# Values estimated by a neural network for known or invented materials (not first-principles results)

triclinic KAsClF₃ (P-1) by ML-r2SCAN => me* 2.69 m_0
triclinic ZnCu₂GeO₄ (P-1) by ML-r2SCAN => hole eff. mass 4.0 m_0
cubic PbS(100) on top of cubic YbIn(110) by ML-r2SCAN+rVV10 (remark: this method failed a lab check) => interfacial work of separation 1.24 J m⁻²
Ba₃Hf on a-ZrO₂ by ML-r2SCAN (remark: a learned potential made the glass; this method failed a lab check) => effective work function 3.55 eV